Estimated by a model fitted to DFT

## bixbyite In2O3 (Ia-3), Sc on In's site next to interstitial vanadium (V, which isn't a vacancy)
estimated HSE06 hybrid DFT results
remark: shallow levels aren't counted
ε(3+/2+) − E_v: 2 eV